ML estimates for possibly hypothetical materials (not first-principles results).

Task: estimate the ML-r2SCAN result for CaZrTiIr₂ (I4̄m2).
Answer: shear elastic modulus 32.7 GPa

Q: What does ML-r2SCAN give for Fe2Au3B (P21/m)?
A: The shear elastic modulus is 33.0 GPa.

Q: What does ML-r2SCAN give for BaGeZn₂ (Cmcm)?
A: The shear elastic modulus is 29.8 GPa.

Q: What does ML-r2SCAN give for Al2Pu2O7 (Fd-3m)?
A: The shear elastic modulus is 102 GPa.

Task: estimate the ML-r2SCAN result for Y7LuGe4Te16 (C2).
Answer: shear elastic modulus 19.3 GPa

Q: What does ML-r2SCAN give for ZrCu₆Zn₆ (P3̄1c)?
A: The shear elastic modulus is 54 GPa.

Task: estimate the ML-r2SCAN+rVV10 result for K₂MoS₄ (P4̄2c).
Answer: shear elastic modulus 10.1 GPa

Q: What does ML-r2SCAN give for Fe₂Ag₂Pd₉Au₄ (Fm3̄m)?
A: The shear elastic modulus is 44.9 GPa.